## Zr3CuHg2 (space group Cmmm), neutral missing Hg atom, Hg-rich
ML-r²SCAN results
E_f: 2.08 eV

## Hg2ZnS3 (space group Cc), neutral missing Zn atom, Zn-rich
ML-r²SCAN+rVV10 results
E_f: 3.51 eV